# Predictions of a model fitted to DFT for materials that may not exist (not first-principles results)

Crystal & Space group & Functional & Predicted band gap [eV] \\
\hline
AlAs$_{2}$CuSSi & C222$_{1}$, No. 20 & ML-hybrid DFT (HSE06) & 1.6 \\
Cu$_{2}$Ni$_{2}$O$_{12}$STeZn$_{2}$ & P$\bar{1}$, No. 2 & ML-GW (G0W0 from HSE06) & 3.6 \\